Estimates for ideal, clean interfaces

According to ML-estimated r²SCAN+rVV10, Cu(001) on top of rutile-structured GeO₂(110) (remark: this method failed a lab check: a work of adhesion's change between two substrates) has a work of separation (WoS) of 1.48 J m-2.

At the ML-estimated r²SCAN+rVV10 level, tetragonal Sn(110) grown on monoclinic CaGa₄O₇(100) (remark: this method failed a lab check: work of separation) shows a work of interfacial separation of 1.13 J m-2.

According to ML-estimated r²SCAN+rVV10, Fm-3m Pd(111) on F-43m AlAs(100) (remark: this method failed a lab check: work of separation) has a work of interfacial separation of 3.24 J m-2.

At the ML-estimated r²SCAN+rVV10 level, trigonal PtSe₂(0001) grown on tetragonal NaMgAs(001) (remark: this method failed a lab check: work of separation) shows a work of interfacial separation of 0.41 J m-2.

According to ML-estimated r²SCAN+rVV10, P3221 SiO2(01-11) on R-3m LiCoO2(0001) has a work of interfacial separation of 1.3 J m-2.

At the ML-estimated r²SCAN+rVV10 level, orthorhombic NiGe(011) grown on trigonal Cs₂PtC₂(11-20) (remark: this method failed a lab check: work of separation) shows a work of interfacial separation of 1.11 J m-2.

At the ML-estimated r²SCAN+rVV10 level, Pt(111) on top of RuSi(110) (remark: this method has passed no lab check, and failed one on pairs that react) shows a work of separation (WoS) of 4 J m-2.

At the ML-estimated r²SCAN+rVV10 level, cubic Ir(110) grown on cubic NdPt₂(110) shows a work of interfacial separation of 4.7 J m-2.

According to ML-estimated r²SCAN+rVV10, Ta(110) on top of Ta₂B(101) (remark: this method has passed no lab check, and failed one on pairs that react) has a work of separation (WoS) of 4.79 J m-2.

At the ML-estimated r²SCAN+rVV10 level, hexagonal YCo₅(0001) grown on hexagonal GaS(0001) (remark: this method failed a lab check: work of separation) shows a work of interfacial separation of 1.13 J m-2.

According to ML-estimated r²SCAN+rVV10, cubic CeO₂(110) grown on cubic SrMnO₃(110) has a work of interfacial separation of 1.26 J m-2.

At the ML-estimated r²SCAN+rVV10 level, tetragonal Ta₃B₂(100) grown on orthorhombic KAuO₂(011) (remark: this method failed a lab check: work of separation) shows a work of interfacial separation of 4.72 J m-2.